A machine-learned model estimated all of the following values to approximate the stated functional; they are not calculations or measurements. Some random noise has been added.

Using ML-predicted hybrid DFT (HSE06), we find that the complex binding energy (positive if bound) for neutral pair from neutral constituents for Br on Ge's site next to interstitial Nb in diamond-cubic Ge (Fd-3m) is 2.2 eV.
Within ML-predicted hybrid DFT (HSE06), the binding energy (neutral defects, positive = bound) for a vacancy of Ge next to W on Ge's site in zinc-blende SiGe (F-43m, an ordered alloy) comes to 1.8 eV.
Within ML-predicted hybrid DFT (HSE06), the interstitial-to-cluster binding energy for interstitial N added to a vacancy whose nearest neighbours include four N in diamond-cubic Ge (Fd3̄m) (remark: all defects neutral) comes to 2.4 eV.
The binding energy (positive if they attract) (between neutral defects) obtained with ML-predicted hybrid DFT (HSE06) for Fe on Ge's site next to Ta on Ge's site in diamond-cubic Ge (Fd-3m) is about 2.18 eV.
The incremental interstitial binding energy for an extra Cu atom between lattice sites attached to the vacancy-dopant cluster In4V in diamond-cubic Ge (Fd-3m) (remark: all defects neutral), according to ML-predicted hybrid DFT (HSE06), is 1.67 eV.
For the trap binding energy (last interstitial only, all species neutral, positive if trapped) for an interstitial Mo atom bound to a single Te3V defect in diamond cubic Si (Fd-3m), the ML-predicted hybrid DFT (HSE06) value is 1.43 eV.
ML-predicted hybrid DFT (HSE06) | S on Si's site next to interstitial Na in zinc-blende SiGe (F-43m, an ordered alloy) | binding energy (positive if they attract) (between neutral defects) | 0.9 eV
We consider Ag_i-Mn_i in diamond-cubic germanium, for which the ML-predicted hybrid DFT (HSE06) binding energy of the complex for neutral defects (energy cost of separating the pair) is about 0.6 eV.
For a pair made of a Ta interstitial and a Pt interstitial in Si, the association energy for neutral pair from neutral constituents (energy released on pairing) at the ML-predicted hybrid DFT (HSE06) level of theory is 1.3 eV.
In the case of the defect in Si made by adding an extra S atom between lattice sites to a single Al4V defect, the trap binding energy (last interstitial only, all species neutral, positive if trapped) from ML-predicted hybrid DFT (HSE06) is about 6.37 eV.
According to ML-predicted hybrid DFT (HSE06), the attachment energy (one extra neutral interstitial joining a neutral cluster, positive if bound) for an interstitial Na atom trapped by the InV complex in diamond cubic Si (Fd-3m) equals 1.42 eV.
ML-predicted hybrid DFT (HSE06) puts the total vacancy-dopant binding energy for a single MgAlV defect in diamond-cubic Ge (Fd-3m) (remark: all defects neutral) at 2.3 eV.
Result for a monovacancy with four In substituted in its first shell in diamond cubic Si (Fd-3m) with one vanadium atom in an interstitial position attached, ML-predicted hybrid DFT (HSE06) level, interstitial detachment energy (cost of moving the added interstitial far from the cluster, all species neutral): 1.33 eV.
The ML-predicted hybrid DFT (HSE06) number for the cluster binding energy (isolated neutral vacancy and dopants minus the neutral cluster) of a vacancy decorated with two C and two Be on adjacent substitutional sites in diamond cubic Si is 3.88 eV.
We report the ML-predicted hybrid DFT (HSE06) binding energy of the added interstitial for the Ga2V complex in silicon-I with the Li_i defect attached (remark: all defects neutral) as 1.3 eV.
If you need the binding energy (positive if they attract) (between neutral defects) for In_Ge-Hf_Si in zinc blende Si0.5Ge0.5 (F-43m, long-range-ordered alloy), ML-predicted hybrid DFT (HSE06) gives -0.4 eV.
For tin at a substitutional site complexed with a vanadium interstitial defect in diamond-cubic germanium (No. 227), we find the ML-predicted hybrid DFT (HSE06) binding energy E$_{b}$ for neutral pair from neutral constituents (positive if bound) to be 0.4 eV.
